# A fitted model's guesses for materials that may not exist (not simulated directly)

At the ML-r2SCAN+rVV10 with HSE06 band edges level, I-42d silver aluminum selenide (101) covered by P-3m1 CaZn2P2(0001), lattice match 2 shows a valence offset (film less substrate) of 0.96 eV. At the ML-r2SCAN+rVV10 with HSE06 band edges level, P63mc beryllium oxide (11-20) covered by R-3m NaHoS2(0001) (remark: 4f levels left out) shows a valence offset (film less substrate) of 4.85 eV. According to ML-r2SCAN+rVV10 with HSE06 band edges, P42/mnm iron trigallide (001) covered by Fm-3m strontium fluoride (110) has a valence offset (film less substrate) of -5.67 eV. According to ML-r2SCAN+rVV10 with HSE06 band edges, P-3m1 La2O2S(0001) on I-42d AgInSe2(101) has a valence offset (film less substrate) of -0.77 eV. At the ML-r2SCAN+rVV10 with HSE06 band edges level, Fdd2 PtF4(010) on R-3m CuGaO2(01-12) shows a valence offset (film less substrate) of -1.25 eV. According to ML-r2SCAN+rVV10 with HSE06 band edges, P63/mmc molybdenum ditelluride (0001) covered by P21/c lanthanum disilicate (001) has a valence offset (film less substrate) of -2.38 eV. At the ML-r2SCAN+rVV10 with HSE06 band edges level, Pnma ScAlO3(100) on Fm-3m LiCl(100) shows a valence offset (film less substrate) of 0.04 eV. According to ML-r2SCAN+rVV10 with HSE06 band edges, C2/c SrGa4O7(100) covered by P2/c nickel tungstate (010) has a valence offset (film less substrate) of -0.32 eV.